Learned estimates of DFT results for real and hypothetical materials (not simulated directly).

[ML-HSE06] SrMn2(PO4)2 (space group P-1): ion-clamped dielectric constant = 2.75
[ML-r2SCAN] Ba2Re6S11 (space group No. 167): electronic dielectric permittivity ε_el (r2SCAN meta-GGA) = 8.9
[ML-HSE06] Ba2AlTaS6 (space group No. 12): ion-clamped dielectric constant = 7.60
[ML-HSE06] Ba4In2S2Se5 (space group No. 182): ion-clamped dielectric constant = 5.30
[ML-r2SCAN] CdTiO3 (space group R-3c): ion-clamped dielectric constant = 6.28
[ML-r2SCAN] Lu4Ta3NbS12O4 (space group No. 8): ion-clamped dielectric constant = 6.76
[ML-HSE06] Y2CdO4 (space group No. 12): ion-clamped dielectric constant = 3.82
[ML-r2SCAN+U and HSE06] U3Mn2S2O16 (space group No. 15): ion-clamped dielectric constant = 3.53
[ML-r2SCAN] Sr2Si5N8 (space group No. 9): ion-clamped dielectric constant = 4.20
[ML-r2SCAN] ordered GeTe0.75Se0.25 (space group No. 1): electronic dielectric permittivity ε_el (r2SCAN meta-GGA) = 27.8
[ML-r2SCAN] KAs3O8 (space group No. 15): electronic dielectric permittivity ε_el (r2SCAN meta-GGA) = 3.04
[ML-r2SCAN] Ca2BrF3 (space group No. 20): ion-clamped dielectric constant = 2.64
[ML-r2SCAN and r2SCAN+rVV10] Cs4Rb6Bi10Pd5 (space group No. 2): ion-clamped dielectric constant = 9.4
[ML-r2SCAN] K2SbBr5 (space group No. 5): electronic dielectric permittivity ε_el (r2SCAN meta-GGA) = 3.66
[ML-r2SCAN] RbLiYHf2P3O14 (space group R-3c): electronic dielectric permittivity ε_el (r2SCAN meta-GGA) = 2.92
[ML-r2SCAN and r2SCAN+rVV10] Co4SnSe8 (space group No. 114): ion-clamped dielectric constant = 16.5
[ML-r2SCAN+U and HSE06] BaSr2Cr2O8 (space group No. 5): ion-clamped dielectric constant = 3.69
[ML-r2SCAN+U and HSE06] YCr(BO3)2 (space group No. 162): ion-clamped dielectric constant = 3.48
[ML-r2SCAN] rubidium hexafluorogermanate (Rb2GeF6) (space group No. 136): electronic dielectric permittivity ε_el (r2SCAN meta-GGA) = 1.96
[ML-r2SCAN] BaCa2WN4 (space group No. 31): electronic dielectric permittivity ε_el (r2SCAN meta-GGA) = 4.86
[ML-HSE06] Li6FeBr8 (space group No. 139): ion-clamped dielectric constant = 3.37
[ML-r2SCANh] barium chlorate (Ba(ClO3)2) (space group No. 15): ion-clamped dielectric constant = 2.53
[ML-r2SCAN] Mg3Cd3Hg4Te5Se5 (space group No. 63): ion-clamped dielectric constant = 7.84
[ML-r2SCAN] Ag2MgSiS4 (space group Pc): ion-clamped dielectric constant = 5.20
[ML-r2SCAN] Na2Co3(P2O7)2 (space group No. 187): ion-clamped dielectric constant = 3.14
[ML-HSE06, on the structure from r2SCAN] ScAlGe3O9 (space group No. 2): ion-clamped dielectric constant = 3.68
[ML-r2SCAN] ZnBe3O4 (space group No. 121): electronic dielectric permittivity ε_el (r2SCAN meta-GGA) = 3.26
[ML-HSEsol] PtPo3O8 (space group No. 206): ion-clamped dielectric constant = 6.14
[ML-r2SCAN and r2SCAN+rVV10] CdH13C19I2N7 (space group No. 36): ion-clamped dielectric constant = 3.33
[ML-r2SCAN] SrSi(BO3)2 (space group No. 148): ion-clamped dielectric constant = 2.91
[ML-r2SCAN] CsSr(NO2)3 (space group R3): ion-clamped dielectric constant = 2.44
[ML-HSE06] Zn3As2S6 (space group No. 217): ion-clamped dielectric constant = 5.39